Estimates for ideal, clean interfaces

## P63/mmc Cr2AlC(0001) on I4122 CdAs2(110)
ML-predicted r²SCAN+rVV10 results
remark: this method failed a lab check: work of separation
work per unit area to separate the interface into two free surfaces: 3 J m⁻²

## Re(0001) on TaB(101) (CrB type)
ML-predicted r²SCAN+rVV10 results
remark: this method has passed no lab check, and failed one on pairs that react
reversible work per unit area to separate the interface into two free surfaces: 5.2 J m⁻²

## C2/m Ni3Sn4(20-1) on P63/mmc Ti(10-10)
ML-predicted r²SCAN+rVV10 results
work per unit area to separate the interface into two free surfaces: 3.5 J m⁻²

## Pm-3m LaSn<sub>3</sub>(110)/Fd-3m ZnGa<sub>2</sub>O<sub>4</sub>(110)
ML-predicted r²SCAN+rVV10 results
remark: this method failed a lab check: work of separation
work per unit area to separate the interface into two free surfaces: 1.5 J m⁻²

## Pm-3m YPt<sub>3</sub>(110)/Im-3m W(110)
ML-predicted r²SCAN+rVV10 results
work per unit area to separate the interface into two free surfaces: 5.1 J m⁻²

## P3<sub>1</sub>21 GeO<sub>2</sub>(10-11)/R-3m RbTmO<sub>2</sub>(10-14)
ML-predicted r²SCAN+rVV10 results
work per unit area to separate the interface into two free surfaces: 1.3 J m⁻²

## P2<sub>1</sub>/m MoTe<sub>2</sub>(001)/P6<sub>3</sub>/mmc Ho(10-10)
ML-predicted r²SCAN+rVV10 results
work per unit area to separate the interface into two free surfaces: 1.7 J m⁻²

## F-43m BeS(111)A on R-3m GaGeTe(0001)
ML-predicted r²SCAN+rVV10 results
work per unit area to separate the interface into two free surfaces: 0.3 J m⁻²

## P6<sub>3</sub>/mmc Cd(0001)/I4/mcm CuAl<sub>2</sub>(211)
ML-predicted r²SCAN+rVV10 results
work per unit area to separate the interface into two free surfaces: 1.4 J m⁻²

## Fd-3m Si(110)/Fm-3m Li<sub>2</sub>S(110)
ML-predicted r²SCAN+rVV10 results
work per unit area to separate the interface into two free surfaces: 1.3 J m⁻²

## P4<sub>2</sub>/nmc Nb<sub>4</sub>O<sub>5</sub>(101)/P4<sub>2</sub>/mnm SnO<sub>2</sub>(110)
ML-predicted r²SCAN+rVV10 results
remark: this method failed a lab check: work of separation
work per unit area to separate the interface into two free surfaces: 2.2 J m⁻²

## Pm-3m ScRh<sub>3</sub>(110)/P6<sub>3</sub>/mmc Sr(0001)
ML-predicted r²SCAN+rVV10 results
work per unit area to separate the interface into two free surfaces: 2.8 J m⁻²

## P63/mmc InSe(0001) on I4/mmm Sr4As2O(001)
ML-predicted r²SCAN+rVV10 results
work per unit area to separate the interface into two free surfaces: 0.4 J m⁻²

## P-62m Pt2Ge(11-21) on Pnnm CuSe2(010)
ML-predicted r²SCAN+rVV10 results
work per unit area to separate the interface into two free surfaces: 1.3 J m⁻²

## P4<sub>2</sub>/mnm MgF<sub>2</sub>(100)/P4/nmm SrHBr(001)
ML-predicted r²SCAN+rVV10 results
work per unit area to separate the interface into two free surfaces: 0.2 J m⁻²

## Fd-3m YIr<sub>2</sub>(110)/P2<sub>1</sub>/c ZnAs<sub>2</sub>(100)
ML-predicted r²SCAN+rVV10 results
remark: this method failed a lab check: work of separation
work per unit area to separate the interface into two free surfaces: 2.7 J m⁻²